Estimated by a model fitted to DFT

With estimated r2SCAN+rVV10, we obtain for the hexagonal Mg (0001)/zircon-type TbAsO4 (100) interface (remark: this method failed a lab check: work of separation) an interface separation energy of 0.8 J m⁻².